AlP₂Sr₂ (Immm, #71) / ML-r2SCAN / reflectance at a wavelength of 450 nm 31.6 %
RbLi2BO3 (Pnma) / ML-r2SCAN+SOC / spin splitting ΔCB 0.0 meV